Q: What does ML-r²SCAN with HSE06's shift give for a-Sr32.2Zr11.9O55.9 (remark: a learned potential made the glass; this method failed a lab check)?
A: The predicted Tauc band gap is 4.6 eV.

Q: What does ML-r²SCAN with HSE06's shift give for amorphous gallium-germanium-selenium (22 at.% Ga, 14 at.% Ge and 64 at.% Se) (remark: a learned potential made the glass; this method failed a lab check)?
A: The predicted Tauc band gap is 1.6 eV.

Task: estimate the ML-r²SCAN with HSE06's shift result for a-Ge13.1Ti9.3Lu6.9Hf5.2O65.5 (remark: a learned potential made the glass; this method failed a lab check).
Answer: predicted Tauc band gap 4.5 eV

Q: What does ML-r²SCAN with HSE06's shift give for a-Zr25.5Ti5.7K4.3O64.5 (remark: a learned potential made the glass; this method failed a lab check)?
A: The predicted Tauc band gap is 4.5 eV.

Task: estimate the ML-r²SCAN with HSE06's shift result for a-Al17Hf10.8Zr8.3O63.8 (remark: a learned potential made the glass; this method failed a lab check).
Answer: predicted Tauc band gap 5.5 eV

Task: estimate the ML-r²SCAN with HSE06's shift result for amorphous Nb70Ta30 oxide (remark: a learned potential made the glass; this method failed a lab check).
Answer: predicted Tauc band gap 4.2 eV

Q: What does ML-r²SCAN with HSE06's shift give for a-Ge30.5Al3.4O66.1 (remark: a learned potential made the glass; this method failed a lab check)?
A: The predicted Tauc band gap is 4.8 eV.

Q: What does ML-r²SCAN with HSE06's shift give for amorphous tin-tellurium-sulfur (34 at.% Sn, 55 at.% Te and 11 at.% S) (remark: a learned potential made the glass; this method failed a lab check)?
A: The predicted Tauc band gap is 0.4 eV.

Task: estimate the ML-r²SCAN with HSE06's shift result for amorphous Ni49Si48Zr3 oxide (remark: a learned potential made the glass; this method failed a lab check).
Answer: predicted Tauc band gap 4.9 eV

Q: What does ML-r²SCAN with HSE06's shift give for a-Si30.2Na10.6O46.2N13 (remark: a learned potential made the glass; this method failed a lab check)?
A: The predicted Tauc band gap is 5.5 eV.

Q: What does ML-r²SCAN with HSE06's shift give for a-Hf22.5Si9.2Sr2.4O65.9 (remark: a learned potential made the glass; this method failed a lab check)?
A: The predicted Tauc band gap is 5.8 eV.

Q: What does ML-r²SCAN with HSE06's shift give for a-Al21.3Ti9.9B6.8O62 (remark: a learned potential made the glass; this method failed a lab check)?
A: The predicted Tauc band gap is 4.3 eV.

Q: What does ML-r²SCAN with HSE06's shift give for a-Te23Ta6W2.5O68.5 (remark: a learned potential made the glass; this method failed a lab check)?
A: The predicted Tauc band gap is 3.6 eV.

Task: estimate the ML-r²SCAN with HSE06's shift result for a-In29Sn5.5Al3.1Zn1.6O60.8 (remark: a learned potential made the glass; this method failed a lab check).
Answer: predicted Tauc band gap 2.1 eV

Q: What does ML-r²SCAN with HSE06's shift give for amorphous Fe85Ti15 oxynitride with 45% N (remark: a learned potential made the glass; this method failed a lab check)?
A: The predicted Tauc band gap is 2.9 eV.

Q: What does ML-r²SCAN with HSE06's shift give for amorphous Hf64Ta21Al15 oxide (remark: a learned potential made the glass; this method failed a lab check)?
A: The predicted Tauc band gap is 5.0 eV.